Estimates for ideal, clean interfaces

* Yb(111) on a RbLuSe<sub>2</sub>(10-14) substrate: surrogate r2SCAN+rVV10 (remark: this method failed a lab check: work of separation) interfacial work of separation 0.66 J m-2
* ZrSi<sub>2</sub>(010) on a Cr<sub>3</sub>C<sub>2</sub>(100) substrate: surrogate r2SCAN+rVV10 interfacial work of separation 4.34 J m-2
* film of Ti(0001) on LaInO<sub>3</sub>(001): surrogate r2SCAN+rVV10 (remark: this method failed a lab check: a work of adhesion's change between two substrates) interfacial work of separation 4.17 J m-2
* TaC(100) on a PdCoO<sub>2</sub>(01-15) substrate: surrogate r2SCAN+rVV10 interfacial work of separation 2.19 J m-2
* Ru<sub>4</sub>Si<sub>3</sub>(001) on an YH<sub>2</sub>(111) substrate: surrogate r2SCAN+rVV10 interfacial work of separation 2.44 J m-2
* MoC(11-20) on a SbI<sub>3</sub>(0001) substrate: surrogate r2SCAN+rVV10 (remark: this method failed a lab check: work of separation) interfacial work of separation 1.12 J m-2
* V(100) on a Sr(10-11) substrate: surrogate r2SCAN+rVV10 interfacial work of separation 1.47 J m-2
* Os(0001) on a hexagonal CdS(11-20) substrate: surrogate r2SCAN+rVV10 (remark: this method failed a lab check: work of separation) interfacial work of separation 1.83 J m-2
* film of Ir(001) on Sn-terminated SrSnO<sub>3</sub>(010): surrogate r2SCAN+rVV10 (remark: this method failed a lab check: a work of adhesion's change between two substrates) interfacial work of separation 2.39 J m-2
* AlP(110) on a CuGaS<sub>2</sub>(101) substrate: surrogate r2SCAN+rVV10 interfacial work of separation 0.93 J m-2
* Nb<sub>3</sub>B<sub>2</sub>(110) on a Zr<sub>5</sub>Si<sub>3</sub>(10-10) substrate: surrogate r2SCAN+rVV10 interfacial work of separation 4.97 J m-2
* P63mc MoN(10-11) on P63/mmc Sr(0001): surrogate r2SCAN+rVV10 interfacial work of separation 2.27 J m-2